Surrogate-model predictions

yttrium sesquioxide (Y2O3) [No. 206], diffusion of interstitial vanadium, bixbyite, 5+ charge state | estimated HSE06 | migration barrier 1.88 eV
3C-SiC, first-neighbour pair formed by Ag on the Si sublattice and Se at a site normally held by Si | ML-HSE06 (remark: shallow levels aren't counted) | thermodynamic +2/+1 level above the valence band 0.04 eV
wurtzite GaN [P63mc], interstitial O beside Hf replacing a Ga atom | estimated HSE06 | charge-neutral pair binding energy 1.28 eV
bulk 2H-MoS2, O on S's site next to Se on S's site | ML-estimated HSE06 | binding energy for E_F pinned at mid-gap 0.01 eV
HfSiO4 [I41/amd], P_O substitutional defect as a nearest neighbour of one Cu atom in an interstitial position | ML-estimated HSE06 | binding energy (positive if they attract) (P_O(-1) + Cu_i(+1) → P_O–Cu_i(0)) 1.51 eV
bixbyite In2O3, Cl_O-V_O pair | ML-HSE06 (remark: shallow levels aren't counted) | transition level above valence band (+3/+2) 2.27 eV
rutile SnO2 [P42/mnm], Be_Sn substitutional defect next to the Ga-on-O substitution | ML-estimated HSE06 (remark: shallow levels aren't counted) | (+4/+3) level measured from the valence band maximum 0.51 eV
alpha-SnO [P4/nmm], Ga replacing a Sn atom paired with La in place of one Sn atom | ML-predicted HSE06 | energy gain upon Ga_Sn(-1) + La_Sn(+1) → Ga_Sn–La_Sn(0) 0.44 eV
LaAlO3 [R-3c], As migration by the interstitial mechanism, rhombohedral, charge +3 | ML-estimated r2SCAN | rate-limiting migration barrier 2 eV
zinc-blende CdTe, Zr at a Cd site next to a Co_i interstitial | estimated HSE06 (remark: shallow levels aren't counted) | location of ε(+3/+1) above the valence band edge 0.98 eV
wurtzite ZnO [P63mc], As on O's site next to Mg on Zn's site | ML-estimated HSE06 | complex binding energy, As_O(+1) + Mg_Zn(0) → As_O–Mg_Zn(+1) -0.12 eV
monoclinic HfO2 [P21/c], Y on the Hf site paired with a Cr interstitial | surrogate HSE06 (remark: shallow levels aren't counted) | energy of the +2/+1 transition above the valence band top 2.39 eV